Learned estimates of DFT results (not first-principles results):

We ran ML-r2SCAN meta-GGA on Ta3NbInC3 (P6_3/mmc) and found that its resistivity at 300 K is 35 μΩ cm.
We ran ML-r2SCAN meta-GGA on La2Co2SnSi (P4mm) and found that its resistivity at 300 K is 69 μΩ cm.
When HfTi2N (Cmmm) is calculated with ML-r2SCAN meta-GGA, the resistivity at 300 K is 20 μΩ cm.
We ran ML-r2SCAN meta-GGA on TaAu2Sn (P6_3/mmc) and found that its resistivity at 300 K is 55 μΩ cm.
We ran ML-r2SCAN meta-GGA on WGa5 (P6_322) and found that its resistivity at 300 K is 17 μΩ cm.
We ran ML-r2SCAN meta-GGA on CaTa14Zn3Ga7 (P1) and found that its resistivity at 300 K is 104 μΩ cm.
We ran ML-r2SCAN meta-GGA on antiperovskite Fe3PtN and found that its resistivity at 300 K is 34 μΩ cm.
We ran ML-PBEsol + SOC on Cu3Pt9W4 (P6_3/mmc) and found that its resistivity at 300 K is 53 μΩ cm.
We ran ML-r2SCAN meta-GGA on Zr2PdPt6Au (C2/m) and found that its resistivity at 300 K is 18 μΩ cm.
We ran ML-r2SCAN meta-GGA on SrLa7H8Rh2 (I4/m) and found that its resistivity at 300 K is 94 μΩ cm.
When Ti2Ir6B (Fm-3m) is calculated with ML-r2SCAN meta-GGA, the resistivity at 300 K is 17 μΩ cm.
When Rh6Ge5Bi (P31m) is calculated with ML-r2SCAN meta-GGA, the resistivity at 300 K is 29 μΩ cm.
We ran ML-PBEsol + SOC on Ti2PtGa (P4/mmm) and found that its resistivity at 300 K is 26 μΩ cm.
We ran ML-r2SCAN meta-GGA on Pd3Al (Pnma) and found that its resistivity at 300 K is 14 μΩ cm.
We ran ML-r2SCAN meta-GGA on Pd7Te (Fm-3m) and found that its resistivity at 300 K is 52 μΩ cm.
When Co5Na4Si10 (P4/mbm) is calculated with ML-DFT (PBEsol), the resistivity at 300 K is 57 μΩ cm.
We ran ML-PBEsol + SOC on KTiS3 (P6_3/mmc) and found that its resistivity at 300 K is 76 μΩ cm.
We ran ML-r2SCAN meta-GGA on Al8Ru4Pt9 (Pnma) and found that its resistivity at 300 K is 39 μΩ cm.
When LuNi2Cu2Be (Cmmm) is calculated with ML-r2SCAN meta-GGA, the resistivity at 300 K is 10 μΩ cm.
We ran ML-r2SCAN meta-GGA on In4Tc3Au15 (R-3m) and found that its resistivity at 300 K is 52 μΩ cm.
We ran ML-DFT (PBEsol) on ScCu2Zn (I4/mmm) and found that its resistivity at 300 K is 21 μΩ cm.
When Ni2TiGe (Fm-3m) is calculated with ML-r2SCAN meta-GGA, the resistivity at 300 K is 85 μΩ cm.
We ran ML-r2SCAN meta-GGA on SrMgIn6 (P4/mmm) and found that its resistivity at 300 K is 23 μΩ cm.
When TiPd3In2 (P6_3/mmc) is calculated with ML-r2SCAN meta-GGA, the resistivity at 300 K is 41 μΩ cm.